Estimates, from a fitted model

# ML-estimated atomic volume [Å³]; ML-estimated bulk modulus [GPa]; ML-estimated thermal conductivity k [W/(m K)]; ML-estimated modulus of elasticity [GPa]; ML-estimated Debye characteristic temperature [K]
C10H5Cl4NO2, 13.4 10.0 1.99 12.4 221
Nd11Ru4O24, 13.7 152 2.54 172 406
Tl2Te8S7, 28 21.9 0.75 29.6 153
ZnMn3O6, 10.6 146 3.39 144 469
YbGa2Ge2, 21 64 16.5 83 261
Pb2Sc1.21Nb0.79O6, 13.7 112 1.50 133 334
PrCu3(VO3)4, 9.9 213 2.91 247 598
Cs2SbPO6, 18.3 33.3 1.44 43.6 243
BaNbFeF10, 14.7 33.8 1.26 47.4 274
Pbam ScFeB4, 8.6 215 28.6 414 917
ZnV(SnO3)2, 12.2 138 3.28 142 390
Eu0.5Sr0.5MnO3, 11.2 167 3.01 210 485
Nd21Fe8Sb7C12, 21 83 1.70 103 260
P2_1/c YAgSe2, 24 55 0.98 64 219
CaGdSeF, 21 70 2.25 93 280
Si3WH7NCl4O2, 16.5 11.5 1.55 16.6 207